## monoclinic scandium bismuth selenide ScBiSe₃ (space group P2₁/m), lead incorporated on the bismuth sublattice, at the chemical potential limit most favorable to the defect
ML-r²SCAN+rVV10 with HSE06 band edges results
remark: further charges may be stable
defect formation enthalpy with the Fermi energy at midgap: -0.05 eV